Read every value below as a machine-learned estimate of what the stated method would give, not as a calculation or measurement. Some random noise has been added.

As for the Al/SiGe(110) interface with the Ag interstitial (remark: an idealized interface), the dopant segregation energy (best interface site relative to the semiconductor interior, negative if the interface is preferred) with surrogate r2SCAN comes out at about -1.2 eV.
For the CuTe/Si(110) interface with an extra Cu atom between lattice sites (remark: an idealized interface), the dopant segregation energy (best interface site relative to the semiconductor interior, negative if the interface is preferred) expected from surrogate r2SCAN is -1.5 eV.
Q: What is the surrogate r2SCAN bulk-to-interface transfer energy (dopant energy at the best interface site minus that in the semiconductor) for one Na atom in an interstitial position at the NiSi2/SiGe(110) interface (remark: an idealized interface)? A: -0.5 eV.
The surrogate r2SCAN result for the interfacial dopant segregation energy of the Pt3Ga/Si(001) heterointerface hosting substitutional Mg on the Si site (remark: an idealized interface) is -3.26 eV.
When N occupying one Si site located at the Si(001)/PtGe2 boundary (remark: an idealized interface) is treated with surrogate r2SCAN, the solute segregation energy (energy with the dopant at its preferred interface site less that with it in the semiconductor) is about -2.1 eV.
For the Au interstitial at the interface of amorphous Mg0.8Al0.2O1.1 on Si(001) (remark: an idealized interface; a learned potential made the glass), the interfacial segregation energy at the surrogate r2SCAN level of theory is -1.5 eV.
With surrogate r2SCAN, the interfacial segregation energy for the Ni_i defect at the interface of Ge(110) with an overlayer of Ni2In (remark: an idealized interface) is about -2.1 eV.
The surrogate r2SCAN functional places the interface segregation energy (referenced to the dopant inside the semiconductor, negative if the best interface site attracts it) for one S atom in an interstitial position at the buried interface of Sc2Sb-covered SiGe(001) (remark: an idealized interface) at about -5.1 eV.
If you need the minimum segregation energy (interface minus semiconductor interior, at the most favourable site) for an interface between amorphous Ta0.7Ga0.3O2.2 and Si(001) containing substitutional Mg (remark: an idealized interface; a learned potential made the glass), surrogate r2SCAN gives -2.5 eV.
The surrogate r2SCAN result for the energy of segregation (dopant at the optimal interface site minus dopant in the semiconductor) of a single C interstitial at the interface of Si(110) with an overlayer of PtSn4 (remark: an idealized interface) is -1.8 eV.
The surrogate r2SCAN data give the interface segregation energy (lowest-energy interface site minus semiconductor bulk site) for the Ti_i defect at the interface of Pt3In on Si(110) (remark: an idealized interface) as about -2.0 eV.
We report the surrogate r2SCAN segregation energy (negative when the best interface site is more stable than a site inside the semiconductor) for the Fe interstitial at the WGe2/Ge(111) interface (remark: an idealized interface) as about -2.6 eV.
